{"formula": "C10H12Cl2N4O2Zn", "sg": "P-1, No. 2", "xc": "ML-HSE06 hybrid DFT", "high-frequency relative permittivity": 2.8}
{"formula": "Ca2Eu3YO8", "sg": "P42/mnm", "xc": "ML-r2SCAN meta-GGA", "high-frequency relative permittivity": 4.1}
{"formula": "Y2O2S (yttrium oxide sulfide)", "sg": "P-3m1, No. 164", "xc": "ML-HSE06 hybrid DFT", "high-frequency relative permittivity": 4.5}
{"formula": "Cr4CoB2Br3O9", "sg": "I4/mmm, No. 139", "xc": "ML-HSE06 hybrid DFT", "high-frequency relative permittivity": 4.1}
{"formula": "LaY3S6", "sg": "P2_1/m, No. 11", "xc": "ML-HSE06 hybrid DFT", "high-frequency relative permittivity": 5.9}
{"formula": "La2(CN2)3", "sg": "C2/c", "xc": "ML-r2SCAN meta-GGA", "ion-clamped dielectric constant (r²SCAN)": 4.2}
{"formula": "SrCdSe2", "sg": "Cm, No. 8", "xc": "ML-r2SCAN and r2SCAN+rVV10", "high-frequency relative permittivity": 5.7}
{"formula": "KNaSn2I6", "sg": "R3, No. 146", "xc": "ML-HSE06 hybrid DFT", "high-frequency relative permittivity": 5.4}